Approximate values from a learned model for materials that may not exist (not calculations)

ML-HSE gives Mg on the Ga site (MgGa) in Al3GaAs4 in P-3m1 (remark: further charges may be stable) a transition level ε(0/1-) measured from the VBM of 0.06 eV.